ZnCaO$_{2}$ [Pnma], holmium substitutional on calcium | ML-HSE06 (remark: further charges may be stable; 4f levels left out) | charge-state transition level (0/+1) referenced to the VBM: 3.87 eV
ZrRu3B2 [P6/mmm], (30-31) surface | ML-RPBE | ΔE_H (RPBE): -0.77 eV